Estimates for ideal, clean interfaces

compound, functional, remark, work of separation (WoS) [J/m2]
cubic Au(100)/orthorhombic Li3PO4(101), ML-estimated r2SCAN+rVV10, this method failed a lab check: work of separation, 0.53